# Learned estimates of DFT results for real and hypothetical materials (not first-principles results)

[ML-r²SCAN+rVV10] Sn2PbPoTe2 (P3m1): hole effective mass = 0.154 m_e
[ML-r²SCAN] FeSrOS (P2_1/m): static k value = 10.5
[ML-r²SCAN+rVV10 with HSE06 band edges] Fm-3m KI(110) on C2/m MgMoO4(010): Ev(KI) - Ev(MgMoO4) = 1.78 eV
[ML-r²SCAN+rVV10] Ta2CuTe4 homobilayer (remark: this method failed a lab check): work of separation = 0.395 J/m^2
[ML-HSE06] Ca2SnI3O12 (C2): predicted bandgap energy = 0.80 eV
[an ML model of a dielectric-dependent hybrid+SOC] SrHfO3/NaTa0.5Sb0.5O3 interface grown on SrTi0.25Ge0.75O3(001) (remark: this method failed a lab check): Ev(SrHfO3) - Ev(NaTa0.5Sb0.5O3) = 0.42 eV
[ML-r²SCAN] Bi2PrO4I (P4/mmm): electronic contribution to the dielectric constant from r2SCAN = 6.10
[an ML model of a learned potential] non-crystalline SiTiON (33.3 at.% Si, 1.4 at.% Ti, 57.5 at.% O and 7.8 at.% N): density ρ = 2.33 g cm⁻³
[ML-r²SCAN+rVV10] non-crystalline niobium boron tungsten oxide (Nb0.5B0.39W0.11O2.165) (remark: a learned potential made the glass): density ρ = 3.66 g cm⁻³
[ML-PBEsol+U] GaV2TiSr2O9 (C2) (remark: without LO-TO splitting): ω_max(Γ) = 796 cm⁻¹
[ML-r²SCAN] PbBaSi2O6 (Cmcm) (remark: without LO-TO splitting): ω_max(Γ) = 1100 cm⁻¹
[ML-r²SCAN+rVV10] HfSe5 homobilayer (remark: this method failed a lab check): work of separation = 0.278 J/m^2
[ML-r²SCAN] Al9Mn2Sr (P6/mmm): shear modulus G = 52 GPa
[ML-r²SCAN+rVV10] SnCdLi2Te4 (I-4) (remark: without LO-TO splitting): ω_max(Γ) = 321 cm⁻¹
[an ML model of a learned potential] amorphous Ga27S73: density ρ = 2.71 g cm⁻³
[ML-r²SCAN] GaCuTi4 (Cmmm): E_f = -0.23 eV/atom
[ML-HSE06+SOC] InGaP (In content 50%)/Al0.6875Ga0.3125As0.875P0.125 interface grown on GaAs(001) (remark: this method failed a lab check): Ec(Al0.6875Ga0.3125As0.875P0.125) - Ec(In0.5Ga0.5P) = 0.06 eV
[ML-r²SCAN] MnGe4Se5 (I4): hole effective mass = 0.299 m_e
[ML-r²SCAN] Os4Cs9O21 (P1): optical dielectric constant = 3.12
[ML-r²SCAN] AlIrH6 (P312): hole effective mass = 1.06 m_e
[ML-HSE06] Pt2PdCaO6 (Cmmm), (001) surface plane, from the bulk band edges: IP = 6.60 eV
[ML-r²SCAN+rVV10] GaGeTe3 (Cmc2_1): predicted bandgap energy = 0.00 eV
[ML-RPBE] Nd4Mg3Co2 (P2/m), (001) surface: E_ads of CO (RPBE) = -1.24 eV
[ML-HSE06] U2Tl2O7 (C2/m): optical dielectric constant = 4.42